{"compound": "HfGeF8", "space_group": "Cmmm", "method": "ML-r²SCAN+rVV10", "m_e* along c [m_0]": 0.90}
{"compound": "CsKTl2Cl4", "space_group": "P2/m", "method": "ML-r²SCAN+rVV10", "m_e* along c [m_0]": 0.51}
{"compound": "YCePO2", "space_group": "Pm", "method": "ML-DFT (r2SCAN)", "m_e* along c [m_0]": 12.0}
{"compound": "C2H6As2N12", "space_group": "C2/c", "method": "ML-r²SCAN+rVV10", "m_e* along c [m_0]": 2.09}